Estimated by a model fitted to DFT

[ML-estimated HSE06] monoclinic hafnium dioxide, Na-Ti pair (Na_{i}–Ti_{Hf}): pair binding energy for Fermi level at the host's own trapped hole's level (energy cost of separating the pair) = 0.31 eV